Task: estimate the ML-r²SCAN+U result for the (001) surface of FeClF6 (P21).
Answer: ionization energy 9.4 eV

Q: What does an ML model of a dielectric-dependent hybrid with spin–orbit coupling give for β-In0.5Ga1.5O3/β-Al1.25In0.5Ga0.25O3 on β-In0.25Ga1.75O3(001) (remark: this method failed a lab check)?
A: The conduction band lineup (β-Al₁.₂₅In₀.₅Ga₀.₂₅O₃ measured from β-In₀.₅Ga₁.₅O₃) is 0.7 eV.

Q: What does ML-HSE06 on a learned potential's paths give for Ti migration by the vacancy mechanism in TiAl2Sb4 (R-3m) (charge: 2, path: the easiest)?
A: The migration energy ΔEm is 1.8 eV.

Task: estimate the ML-r²SCAN+U result for monoclinic LiCoTi₂O₆ (C2/c).
Answer: conduction-band effective mass 5 m_e

Q: What does ML-r²SCAN+rVV10 give for amorphous Mg54Ti34Nb12 oxide (remark: a learned potential made the glass)?
A: The energy of formation ΔEf is -3.1 eV/atom.

Q: What does ML-hybrid DFT (HSE06) give for tetragonal K₂CaCl₄ (I4/mmm)?
A: The estimated band gap Eg is 6.4 eV.

Q: What does ML-r²SCAN with HSE06 band edges give for Ge on P's site in CdGa4P4S (R3m) (remark: further charges may be stable)?
A: The (0/1-) level relative to the valence band maximum is 0.4 eV.

Task: estimate the ML-r²SCAN with HSE06's shift result for amorphous Hf₁₉.₉Si₈.₂Al₆.₂O₆₅.₆ (remark: a learned potential made the glass; this method failed a lab check).
Answer: estimated Tauc band gap 5.8 eV

Q: What does ML-r²SCAN+rVV10 with HSE06 band edges give for Im-3m Nb(110) on F-43m InSb(100) (remark: this method failed a lab check)?
A: The barrier height ΦBn is 0.0 eV.

Q: What does ML-r²SCAN+rVV10 give for triclinic C₁₅H₁₃ClN₅ (P-1)?
A: The conduction-band effective mass is 7 m_e.

Task: estimate the ML-DFT (r2SCAN) result for Mg9Sc2Zn4 (P42/mnm).
Answer: elastic shear modulus 29 GPa

Q: What does ML-r²SCAN+rVV10 give for orthorhombic Si₂N₃H (silicon nitride imide) (Cmc2₁)?
A: The estimated band gap Eg is 5.7 eV.

Task: estimate the ML-DFT (r2SCAN) result for the amorphous silica–CoHf interface (remark: a learned potential made the glass; this method failed a lab check).
Answer: Φm,eff 3.7 eV

Task: estimate the ML-DFT (r2SCAN) result for the (101) surface of Sc2HfPt2Au (P4/mmm).
Answer: specific surface energy 1.5 J/m2

Q: What does an ML model of a learned potential give for amorphous GaGeS (atomic ratio Ga:Ge:S = 15:20:65)?
A: The density (d) is 2.8 g cm⁻³.

Q: What does ML-hybrid DFT (HSE06) give for monoclinic Na₄PbGe₂S₆ (C2)?
A: The estimated band gap Eg is 2.8 eV.